ML estimates for real and hypothetical materials:

KU(NO4)2 in P-3m1, trigonal was studied in ML-r2SCAN+U, where its energy separation to the next valence band of the same spin equals 0.08 eV.